{"compound": "CuPd(110)/ZnAl2O4(001) interface", "method": "ML-r2SCAN+rVV10 with HSE06 band edges", "ΦBn [eV]": 2.87}
{"compound": "amorphous Ge19Hf46S30Si5", "method": "ML-r2SCAN+rVV10", "remark": "a learned potential made the glass", "ΔEf [eV/atom]": -1.01}
{"compound": "Ba2Sc2Se5", "space_group": "P-3m1", "system": "(10-14) surface", "method": "ML-r²SCAN", "*H2O adsorption energy ΔE from r2SCAN [eV]": -0.87}
{"compound": "Rh2ZnSi", "space_group": "P4/mmm", "method": "ML-r²SCAN", "enthalpy of formation [eV/atom]": -0.71}
{"compound": "OsS2", "space_group": "Pbca", "system": "Os–S antisite pair, charge: 0", "method": "ML-r2SCAN+rVV10", "total energy change on exchanging the positions of two nearby atoms [eV]": 5.59}
{"compound": "C12H13NO3IrSi", "space_group": "P-1", "method": "ML-r2SCAN+rVV10", "effective mass of electrons [m0]": 8.2}
{"compound": "Si(001)–CoGa3 interface, with Te segregation", "method": "ML-r²SCAN", "areal energy density of the interface [J/m2]": 0.87}
{"compound": "Ir(001) on MgTiO3(10−14) (ilmenite structure)", "method": "ML-r2SCAN+rVV10 with HSE06 band edges", "ΦBn [eV]": 1.66}
{"compound": "YGa(PO4)2", "space_group": "P21/c", "method": "ML-HSE06", "clamped-ion dielectric permittivity ε(∞)": 2.87}
{"compound": "Fm-3m K2Te(111) on I-43d Th3P4(100)", "method": "ML-r2SCAN+rVV10", "remark": "this method failed a lab check", "work of separation per unit area [J/m2]": 0.63}
{"compound": "Sc2CoGe5Pd3", "space_group": "R-3m", "method": "ML-r²SCAN", "enthalpy of formation [eV/atom]": -0.50}
{"compound": "amorphous Sb58Mg20Y13Sc9 oxide", "method": "ML-r²SCAN", "remark": "a learned potential made the glass", "predicted electronic band gap taking tail states into account [eV]": 2.97}
{"compound": "Tl(0001)/ML MoSSe (S side down) junction", "method": "ML-r2SCAN+rVV10 with HSE06 band edges", "remark": "this method failed a lab check", "ΦBn [eV]": 0.17}
{"compound": "amorphous B0.77Y0.16Al0.07OxNy (N/(N+O) = 0.31)", "method": "ML-r2SCAN+rVV10", "remark": "a learned potential made the glass", "elastic modulus (E) [GPa]": 83}
{"compound": "tetragonal CaO2(001)/tetragonal CdZnTe2(112) [zincblende (110)] junction", "method": "ML-r2SCAN+rVV10 with HSE06 band edges", "valence band offset Ev(film) − Ev(substrate) [eV]": -1.36}
{"compound": "interface of β-Al0.75In0.25GaO3 with β-(Al0.375Ga0.625)2O3 on β-Al1.25In0.25Ga0.5O3(−201)", "method": "an ML model of a dielectric-dependent hybrid+SOC", "remark": "this method failed a lab check", "valence band offset Ev(first layer) − Ev(second layer) [eV]": 0.20}